# Properties predicted by machine learning for materials that may not exist (not first-principles results)

formula & functional & remark & energy of formation per atom [eV atom⁻¹] \\
\hline
amorphous Sb29Si22Te36S13 & ML-r2SCAN+D3 & a learned potential made the glass & -0.04 \\
a-GeTeSe (atomic ratio Ge:Te:Se = 45:33:22) & ML-r2SCAN+D3 & a learned potential made the glass & -0.02 \\
a-Al–Si–Y–O (25.9 at.% Al, 6.9 at.% Si, 5.8 at.% Y and 61.4 at.% O) & ML-r²SCAN & a learned potential made the glass & -3.20 \\
a-Si–Mg–Ta–O–N (27.5 at.% Si, 8.9 at.% Mg, 2.3 at.% Ta, 44.8 at.% O and 16.6 at.% N) & ML-r²SCAN & a learned potential made the glass & -2.34 \\
a-Si–Al–Y–O (20.1 at.% Si, 11.5 at.% Al, 4.3 at.% Y and 64 at.% O) & ML-r²SCAN & a learned potential made the glass & -3.08 \\
amorphous As79Sc21 oxide & ML-r²SCAN & a learned potential made the glass & -2.17 \\
a-Si–Sc–O–N (29.7 at.% Si, 8.4 at.% Sc, 42.1 at.% O and 19.8 at.% N) & ML-r²SCAN & a learned potential made the glass & -2.40 \\
Sb$_{31}$Si$_{13}$Te$_{56}$ glass & ML-r2SCAN+D3 & a learned potential made the glass & 0.02 \\